Machine-learning estimates, not calculations

ML-predicted HSE06 predicts that P at a site normally held by O paired with one F atom in an interstitial position at nearest-neighbour distance in β-Ga2O3 has a neutral complex dissociation energy of 2.62 eV. ML-estimated HSE06 gives a complex of calcium at an aluminum site and tantalum at an aluminum site in α-Al2O3 a binding energy (positive if they attract) (between neutral defects) of 5.6 eV. surrogate HSE06 predicts that the Au_Si-Cu_i pair in 4H-SiC has a binding energy with pair and constituents neutral of 3.12 eV. ML-HSE06 gives a complex of an extra, interstitial beryllium atom and a N_i interstitial in wurtzite GaN (space group P63mc) (remark: shallow levels aren't counted) a transition level above valence band (+3/+2) of 0.14 eV.